Q: What does ML-r2SCAN with HSE06 band edges give for the Ta5As4/F-terminated diamond(100) interface (remark: this method failed a lab check)?
A: The Φ_Bn is 1.03 eV.

Task: estimate the ML-r2SCAN meta-GGA result for MnGe8Ru (space group Pnnm).
Answer: formation energy per atom 0.02 eV atom⁻¹

Task: estimate the ML-r2SCAN meta-GGA result for UMnPt6 (space group P4/mmm).
Answer: formation energy per atom -0.70 eV atom⁻¹

Task: estimate the ML-r2SCAN meta-GGA result for (Si0.6Hf0.4)O2 glass (remark: a learned potential made the glass).
Answer: static dielectric constant ε_0 7.6

Task: estimate the ML-HSE06 hybrid DFT result for a (001) slab of RbTiF4 (space group P4/nmm) (from the bulk band edges).
Answer: ionisation energy 3.50 eV

Q: What does ML-r2SCAN+rVV10 with HSE06 band edges give for Zn on Te's site in MgZn3Te4 (space group P-43m) (in the growth that favours it most) (remark: further charges may be stable)?
A: The midgap formation energy is 2.91 eV.

Q: What does ML-RPBE give for a (001) slab of Cu9Cd4Ni3Ge4Te20 (space group I-4)?
A: The CO adsorption energy (RPBE) is -0.50 eV.

Q: What does ML-r2SCAN+rVV10 give for LiSbSe2 (space group Pnma)?
A: The bulk modulus B_0 is 27.7 GPa.